Estimates for ideal, clean interfaces

crystal	functional	remark	work of separation [J/m²]
I4/m Nb5Te4(110) on Pm-3m RuAl(111)	ML-estimated r²SCAN+rVV10	-	2.6
Fe(110) on Si2N2O(010) (sinoite structure)	ML-estimated r²SCAN+rVV10	this method failed its lab check	2.7